Approximate values from a learned model for known or invented materials (not calculations)

compound, functional, remark, electron barrier from the first layer into the second [eV]
β-Al1.5Ga0.5O3/β-In0.25Ga1.75O3 on β-Al0.75Ga1.25O3(−201), an ML model of a dielectric-dependent hybrid with spin–orbit coupling, this method failed a lab check, -1.36
"CaSnO3/PbTi0.25Ge0.75O3 interface, pseudomorphic on BaSn0.25Ti0.75O3(001)", an ML model of a dielectric-dependent hybrid with spin–orbit coupling, this method failed a lab check, -0.52
"NaSbO3/Ba0.5Pb0.5Sn0.25Ti0.75O3 interface, pseudomorphic on SrZr0.75Ge0.25O3(001)", an ML model of a dielectric-dependent hybrid with spin–orbit coupling, this method failed a lab check, 1.21
"KTa0.5Nb0.5O3/BaTiO3 interface, pseudomorphic on LaInO3(001)", an ML model of a dielectric-dependent hybrid with spin–orbit coupling, this method failed a lab check, 0.07
"KNbO3/CaZr0.75Ti0.25O3 interface, pseudomorphic on SrTiO3(001)", an ML model of a dielectric-dependent hybrid with spin–orbit coupling, this method failed a lab check, 1.84
"Sr0.5Ca0.5Zr0.5Ti0.5O3/PbHfO3 interface, pseudomorphic on BiScO3(001)", an ML model of a dielectric-dependent hybrid with spin–orbit coupling, this method failed a lab check, -0.21
"SrZr0.25Sn0.75O3/BiScO3 interface, pseudomorphic on KNbO3(001)", an ML model of a dielectric-dependent hybrid with spin–orbit coupling, this method failed a lab check, -0.49
"β-AlGaO3/β-AlIn0.25Ga0.75O3 interface, pseudomorphic on β-Al0.5Ga1.5O3(−201)", an ML model of a dielectric-dependent hybrid with spin–orbit coupling, this method failed a lab check, -0.23
Ca0.5Pb0.5Zr0.25Ti0.75O3/Sr0.5Pb0.5HfO3 on BaSnO3(001), an ML model of a dielectric-dependent hybrid with spin–orbit coupling, this method failed a lab check, 1.61
"β-Al1.5In0.5O3/β-Al0.25In0.25Ga1.5O3 interface, pseudomorphic on β-Ga2O3(010)", an ML model of a dielectric-dependent hybrid with spin–orbit coupling, this method failed a lab check, -0.82
"β-Al0.5In0.25Ga1.25O3/β-Al1.25Ga0.75O3 interface, pseudomorphic on β-AlIn0.25Ga0.75O3(−201)", an ML model of a dielectric-dependent hybrid with spin–orbit coupling, this method failed a lab check, 0.75
β-Ga2O3/β-Al0.25In0.5Ga1.25O3 on β-Sc2O3(010), an ML model of a dielectric-dependent hybrid with spin–orbit coupling, this method failed a lab check, -0.26
"β-AlIn0.25Ga0.75O3/β-Al1.5In0.5O3 interface, pseudomorphic on β-Al1.25In0.5Ga0.25O3(001)", an ML model of a dielectric-dependent hybrid with spin–orbit coupling, this method failed a lab check, 0.27
"LaAl0.25Sc0.75O3/Sr0.5Pb0.5Zr0.75Ti0.25O3 interface, pseudomorphic on PbSnO3(001)", an ML model of a dielectric-dependent hybrid with spin–orbit coupling, this method failed a lab check, -1.92
"PbHfO3/Ba0.5Sr0.5ZrO3 interface, pseudomorphic on PbHf0.25Sn0.75O3(001)", an ML model of a dielectric-dependent hybrid with spin–orbit coupling, this method failed a lab check, 0.83
"PbHf0.75Ge0.25O3/SrZrO3 interface, pseudomorphic on LSAT(001)", an ML model of a dielectric-dependent hybrid with spin–orbit coupling, this method failed a lab check, 1.56
"BiAl0.25Lu0.75O3/KTa0.25Nb0.75O3 interface, pseudomorphic on SrTiO3(001)", an ML model of a dielectric-dependent hybrid with spin–orbit coupling, this method failed a lab check, -1.41
"β-Al1.5In0.5O3/β-Al0.5Ga1.5O3 interface, pseudomorphic on β-Al1.25Ga0.75O3(−201)", an ML model of a dielectric-dependent hybrid with spin–orbit coupling, this method failed a lab check, -0.53
"NaSbO3/LaAlO3 interface, pseudomorphic on LaAlO3(001)", an ML model of a dielectric-dependent hybrid with spin–orbit coupling, this method failed a lab check, 2.52
AgNbO3/SrHfO3 on SrZr0.25Sn0.75O3(001), an ML model of a dielectric-dependent hybrid with spin–orbit coupling, this method failed a lab check, 2.96
"La0.5Bi0.5InO3/PbHf0.25Ti0.75O3 interface, pseudomorphic on NdGaO3(001)", an ML model of a dielectric-dependent hybrid with spin–orbit coupling, this method failed a lab check, -1.33
"Sr0.5Pb0.5SnO3/Ba0.5Ca0.5Sn0.75Ti0.25O3 interface, pseudomorphic on SrTiO3(001)", an ML model of a dielectric-dependent hybrid with spin–orbit coupling, this method failed a lab check, 0.68
KTa0.75Nb0.25O3/PbTiO3 on PbZrO3(001), an ML model of a dielectric-dependent hybrid with spin–orbit coupling, this method failed a lab check, -0.11
"β-Al0.5Ga1.5O3/β-Al1.5In0.5O3 interface, pseudomorphic on β-Sc2O3(010)", an ML model of a dielectric-dependent hybrid with spin–orbit coupling, this method failed a lab check, 0.37
YGa0.75Lu0.25O3/PbTiO3 on KTaO3(001), an ML model of a dielectric-dependent hybrid with spin–orbit coupling, this method failed a lab check, -2.45
"CaZrO3/NaTa0.5Nb0.5O3 interface, pseudomorphic on Sr0.5Pb0.5TiO3(001)", an ML model of a dielectric-dependent hybrid with spin–orbit coupling, this method failed a lab check, -2.20
"β-Al0.5In0.25Ga1.25O3/β-AlIn0.5Ga0.5O3 interface, pseudomorphic on β-Al0.5Ga1.5O3(−201)", an ML model of a dielectric-dependent hybrid with spin–orbit coupling, this method failed a lab check, -0.01
"β-In0.5Ga1.5O3/β-Ga2O3 interface, pseudomorphic on β-Ga2O3(001)", an ML model of a dielectric-dependent hybrid with spin–orbit coupling, this method failed a lab check, 0.34
NaNb0.75Sb0.25O3/LaGa0.25Sc0.75O3 on Na0.5Ag0.5SbO3(001), an ML model of a dielectric-dependent hybrid with spin–orbit coupling, this method failed a lab check, 2.99
SrHfO3/BiSc0.25Lu0.75O3 on LaLuO3(001), an ML model of a dielectric-dependent hybrid with spin–orbit coupling, this method failed a lab check, -1.62
β-Al1.5In0.25Ga0.25O3/β-Al0.5In0.5GaO3 on β-Al0.75Ga1.25O3(001), an ML model of a dielectric-dependent hybrid with spin–orbit coupling, this method failed a lab check, -0.97
"LaAl0.25Lu0.75O3/KNb0.5Sb0.5O3 interface, pseudomorphic on PrScO3(001)", an ML model of a dielectric-dependent hybrid with spin–orbit coupling, this method failed a lab check, -2.84